At the ML-r2SCAN+rVV10 level, TaB(010) covered by NbB(010) shows a contact potential difference V_CPD of -0.40 eV.
According to ML-r2SCAN+rVV10, R32 Ni3S2(10-11) on R-3m Sb(0001) has a contact potential difference V_CPD of 0.47 eV.